Estimates from a network trained on simulations (not calculations):

## Hf6Mg10Ni2Sn [Cm]
ML-r2SCAN results
cohesive energy including spin-orbit coupling: 3.50 eV atom⁻¹

## amorphous Y₀.₅₈Si₀.₃₁B₀.₁₁O₁.₆₅
ML-r²SCAN with HSE06's shift results
remark: a learned potential made the glass; this method failed a lab check
n at 633 nm: 1.807

## V4ZnYW2 [P-6m2]
ML-r2SCAN results
interband imaginary permittivity ε″ at 1.25 eV: 38.3

## C₃Ta₂V₂Zn [P6₃/mmc, #194]
ML-r2SCAN results
average volume per atom: 11.6 Å^3/atom

## Rh₃Y₃Zn [Cmcm, #63]
ML-r2SCAN results
C66: 33.8 GPa

## cubic VH₂(110)/orthorhombic Pd₂B(101)
ML-r²SCAN+rVV10 results
junction contact potential: -1.32 eV

## Ca2HfTa2Cr2O12 [P21]
ML-r²SCAN+U results
hydrostatic bulk modulus: 180 GPa

## Mg₂NOTi₄ [P-3m1, #164]
ML-r2SCAN results
tensile modulus: 194 GPa